Estimated by a model fitted to DFT

the Ba(110)–Si3N4(10−10) (β-silicon nitride structure) interface was studied in ML-predicted r²SCAN+rVV10 (remark: this method failed its lab check), where its work of interfacial separation per unit area equals 1.4 J/m2. Within ML-predicted r²SCAN+rVV10, P6/mmm LaZn5(11-21) on R-3m KLaTe2(10-14) (remark: this method failed a lab check: work of separation) is found to have an interface separation energy of 1 J/m2. Within ML-predicted r²SCAN+rVV10, TaN(10-10) (P-62m) with a Nb(110) overlayer is found to have an interface separation energy of 5.1 J/m2. ZnCr2O4(100) with an AlGaAs2(001) [zincblende (100)] overlayer was studied in ML-predicted r²SCAN+rVV10, where its interface separation energy equals 1.7 J/m2. Within ML-predicted r²SCAN+rVV10, Pd3Sn(100) with a NbPd3(001) overlayer is found to have an interface separation energy of 5.4 J/m2. the Sn(100)–TiB(101) (FeB structure) interface was studied in ML-predicted r²SCAN+rVV10 (remark: this method has passed no lab check, and failed one on pairs that react), where its work of interfacial separation per unit area equals 2.3 J/m2. CsCl(110) with a Cu2CdGeSe4(103) overlayer was studied in ML-predicted r²SCAN+rVV10, where its interface separation energy equals 0.3 J/m2. ZnAl2Se4(100) with a SrGa4(101) overlayer was studied in ML-predicted r²SCAN+rVV10 (remark: this method failed a lab check: work of separation), where its interface separation energy equals 0.7 J/m2. Within ML-predicted r²SCAN+rVV10, P63/mmc Os(10-10) on Fm-3m BaO(100) (remark: this method failed a lab check: work of separation) is found to have an interface separation energy of 1.4 J/m2. Within ML-predicted r²SCAN+rVV10, PtSi(011) with a HfSi2(021) overlayer is found to have an interface separation energy of 2.2 J/m2. Within ML-predicted r²SCAN+rVV10, CuInTe2(110) with a HfSiS(001) overlayer (remark: this method failed a lab check: work of separation) is found to have an interface separation energy of 0.2 J/m2. the Ir(111)–BaF2(110) (fluorite structure) interface was studied in ML-predicted r²SCAN+rVV10 (remark: this method failed a lab check: a work of adhesion's change between two substrates), where its work of interfacial separation per unit area equals 0.5 J/m2. Fd-3m PrPt2(100) on I41/a HfGeO4(001) was studied in ML-predicted r²SCAN+rVV10 (remark: this method failed a lab check: work of separation), where its interface separation energy equals 1.8 J/m2. GaAs(100) with a Rb2O(111) overlayer was studied in ML-predicted r²SCAN+rVV10, where its interface separation energy equals 0.5 J/m2. As2O5(100) with a SmSF(001) overlayer was studied in ML-predicted r²SCAN+rVV10, where its interface separation energy equals 1 J/m2. K3AuO(110) with a Rb2Te(111) overlayer was studied in ML-predicted r²SCAN+rVV10, where its interface separation energy equals 0.4 J/m2.